CuPd(110) on AlN(11−20) (wurtzite structure) | ML-r2SCAN+rVV10 with HSE06 band edges | electron barrier height 3.30 eV
Li6Ni5(P2O7)4 [P-1] | ML-r2SCAN+U | G 52 GPa
In3CoLa3Si2 [#189] | ML-r²SCAN | plasma energy 1.99 eV
amorphous 63.2SiO2–21.8TiO2–8.6P2O5–6.3Na2O (mol%) | ML-r2SCAN+rVV10 (remark: a learned potential made the glass) | Young's modulus 58 GPa
Ru (0001)/GaTe monolayer contact | ML-r2SCAN+rVV10 | unrelaxed W_sep 1.37 J/m^2
CrYO3 [#15] | ML-r2SCAN+U | predicted energy band gap 2.89 eV
SrAu2S4O16 [#15] | ML-r²SCAN | effective mass of holes 10.0 m₀
Zr6Ta11Ru4Pt5 [R-3m] | ML-r²SCAN | formation energy from the elements -0.59 eV/atom
cubic GaN (111)A on a Ca2Ta2O7 (110) substrate | ML-r2SCAN+rVV10 with HSE06 band edges | valence band step from the substrate to the film -0.25 eV
PbIr5K3(110) slab [#74] | ML-r²SCAN | work function Φ 2.38 eV
ErRh2Si3 [P6/mmm] | ML-r²SCAN | plasma energy 4.09 eV
amorphous 82.8ZrO2–7.5In2O3–9.7SiO2 (mol%) | ML-r2SCAN+rVV10 (remark: a learned potential made the glass) | energy of formation from the elements -3.38 eV/atom
Pt3Sn (111)/molybdenum disilicide-structured WSi2 (101) interface | ML-r2SCAN+rVV10 (remark: this method failed a lab check) | interfacial work of separation 3.44 J/m^2
amorphous Ba0.48Si0.45Zr0.07O0.623N0.598 | ML-r2SCAN+rVV10 (remark: a learned potential made the glass) | Young's modulus 66 GPa
CdSe/GaAs0.0625Sb0.9375 on InP(001) | ML-HSE06 with spin–orbit coupling (remark: this method failed a lab check) | valence band step from the second layer to the first layer -1.50 eV
amorphous Fe52N38P10 | ML-r²SCAN (remark: a learned potential made the glass) | energy of formation from the elements -0.02 eV/atom
Cd2SeTe (001)/Zr5Ge3 interface | ML-r²SCAN | interfacial energy σ -0.18 J/m^2
Ga2Fe5 [#15] | ML-HSE | predicted energy band gap 0.00 eV
CaCTeO5 [#129] | ML-HSE | ion-clamped dielectric constant 3.32
BaMg2P2 (0001) on an OsAl2 (001) substrate | ML-r2SCAN+rVV10 with HSE06 band edges | valence band step from the substrate to the film -0.98 eV
Be2Li4K2O5 [#136], Ni-on-O substitution (NiO) | ML-r2SCAN with HSE06 band edges (remark: further charges may be stable) | trap level Et − Ev (+/0) 2.10 eV
Zr (10-11)/Ca2ZnN2 (110) Schottky contact, lattice match 2 | ML-r2SCAN+rVV10 with HSE06 band edges (remark: this method failed a lab check) | electron barrier height 0.13 eV
Y2Ca3Sb4 [#14] | ML-DD-RSH-CAM with spin-orbit coupling | predicted energy band gap 0.51 eV
amorphous Ta0.59Al0.41O1.225N0.577 | ML-r2SCAN+rVV10 (remark: a learned potential made the glass) | energy of formation from the elements -2.47 eV/atom